Values estimated by a neural network for possibly hypothetical materials

Hf3Sc3AlSn2Ir4 [C222]
functional: ML-r²SCAN, quasi-harmonic to first order
mean linear thermal expansion at 300 K by r2SCAN: 8 10⁻⁶/K

ScMn2Ge2 [I4/mmm]
functional: ML-r²SCAN, quasi-harmonic to first order
mean linear thermal expansion at 300 K by r2SCAN: 14 10⁻⁶/K

Fe3PtAl4 [P63/mcm]
functional: ML-r²SCAN
mean linear thermal expansion at 300 K: 11 ppm/K

manganese titanium nitride MnTi5N6 [C2/m]
functional: ML-r²SCAN, quasi-harmonic to first order
mean linear thermal expansion at 300 K by r2SCAN: 8 10⁻⁶/K

platinum boride Pt7B3 [P63mc]
functional: ML-r²SCAN, quasi-harmonic to first order
mean linear thermal expansion at 300 K by r2SCAN: 9 10⁻⁶/K

Ga2SeO6 [P42/mnm]
functional: ML-r²SCAN, quasi-harmonic to first order
mean linear thermal expansion at 300 K by r2SCAN: 7 10⁻⁶/K

zinc nickel oxide ZnNiO2 [R-3m]
functional: ML-r²SCAN, quasi-harmonic to first order
mean linear thermal expansion at 300 K by r2SCAN: 12 10⁻⁶/K

sodium tantalum oxide NaTa3O8 [P21/c]
functional: ML-r²SCAN, quasi-harmonic to first order
mean linear thermal expansion at 300 K by r2SCAN: 7 10⁻⁶/K